Rough figures, taken from calculations and perturbed at random.

Applied to Si on Hf's site next to W on Hf's site in monoclinic HfO2 (P21/c), approximate HSE06 gives the E(1-/2-) - E_VBM as 4.89 eV.
The entry for a complex of scandium substituting for zirconium and nitrogen substituting for oxygen in m-zirconia records the approximate PBE0 E(1+/2-) - E_VBM as about 2.43 eV.
According to approximate PBE0, the E(3+/2+) - E_VBM for carbon substituting for oxygen in ferroelectric orthorhombic hafnium oxide equals about 3.54 eV.
Within approximate PBE0, the E(3+/1+) - E_VBM for Ti on In's site next to a vacancy of O in bixbyite In2O3 (Ia-3) comes to about 2.8 eV.
The E(2-/3-) - E_VBM that approximate HSE06 assigns to a complex of antisite silicon on the hafnium sublattice and aluminum substituting for silicon in zircon-type hafnium silicate (remark: Al_Si–Si_Hf can rearrange into a lower defect) is about 5.65 eV.
Method: approximate r²SCAN; property: E(1+/0) - E_VBM; structure: a complex of indium substituting for gallium and beryllium substituting for gallium in monoclinic gallium oxide; value: 0.1 eV.
The table lists the approximate PBE0 E(0/2-) - E_VBM for a complex of magnesium substituting for aluminum and fluorine substituting for oxygen in alpha-alumina as about 8.2 eV.
The approximate HSE06 value of the E(1-/2-) - E_VBM for a vacancy of As next to a vacancy of B in cubic BAs (F-43m) (remark: v_As–v_B(-1) can rearrange into a lower defect; v_As–v_B(-2) can rearrange into a lower defect; v_As–v_B can rearrange into a lower defect) is about 1.5 eV.
The approximate HSE06 data give the E(1+/1-) - E_VBM for a vacancy of Si next to interstitial H in Si2N2O (Cmc21) (remark: the host may rearrange around v_Si–H_i(+1); the host may rearrange around v_Si–H_i(-1)) as about 2.1 eV.
Approximate r²SCAN | a complex of fluorine substituting for oxygen and aluminum substituting for zirconium in HZO (Pc, long-range-ordered alloy) | E(1+/0) - E_VBM | about -0.1 eV
For N on O's site next to Ta on Zr's site in monoclinic ZrO2 (P21/c), we find the approximate r²SCAN E(3+/0) - E_VBM to be 0.93 eV.
The E(1+/0) - E_VBM for W on Hf's site next to Y on Hf's site in monoclinic HfO2 (P21/c), according to approximate r²SCAN, is 2.11 eV.
